tetragonal Te2YRhSn (P4/mmm, #123)
functional: ML-DFT (r2SCAN)
predicted band gap: 0.00 eV

Ba4Ca3Mg2 (P-6m2)
functional: ML-DFT (r2SCAN)
predicted band gap: 0.00 eV

monoclinic MnNi3C (P2_1/m, #11)
functional: ML-OFR2
predicted band gap: 0.00 eV

Mg2IrAuAl2 (P-6m2)
functional: ML-DFT (r2SCAN)
predicted band gap: 0.00 eV

InTaF6 (R-3m)
functional: ML-DFT (r2SCAN)
predicted band gap: 4.28 eV

orthorhombic Au2CeTe2S (Cmc2_1, #36)
functional: ML-r2SCAN+rVV10
predicted band gap: 0.05 eV

cubic Ca3SnO4 (Pm-3m, #221)
functional: ML-DFT (r2SCAN)
predicted band gap: 0.56 eV

monoclinic Ag5InS4 (Pc, #7)
functional: ML-r2SCAN+rVV10
predicted band gap: 0.50 eV